# Machine-learning estimates for known or invented materials (not simulated directly)

Compound  Space group  System  Functional  Remark  Result
Co1 Cr3 Si2 V2  R3m, rhombohedral  -  ML-r²SCAN  -  shear modulus 142 GPa
monoclinic MgWO4(010)/zircon-type YVO4(110) junction, fit 2  -  -  ML-r2SCAN+rVV10 with HSE06 band edges  -  VBO (film relative to the substrate) 0.3 eV
C3 Ta1 Ti2 (011) surface  Pnma, orthorhombic  -  ML-r²SCAN  -  work function φ 3.5 eV
amorphous SiO2/HfO2 with an oxide layer of 75% Ac and 25% C  -  -  ML-r²SCAN  a learned potential made the glass; this method failed a lab check; the HfO2 is largely crystalline  shift in threshold voltage -0.62 V
Nb3FeCo3Ge3O16  Cc  -  ML-HSE  -  optical permittivity ε_opt 4.6
Ga1 Mg5 Sn4  P4/mmm, tetragonal  -  ML-r²SCAN  -  ΔHf -0.1 eV atom⁻¹
YSc2GaO  P4/mmm  -  ML-r²SCAN  -  plasma energy ħω_p 3.7 eV
MgO  Pm-3n  interstitial O  an ML model of the study of a defect (r2SCAN, against HSE06's band edges)  further charges may be stable  defect formation energy at mid-gap under the most favorable growth conditions 1.8 eV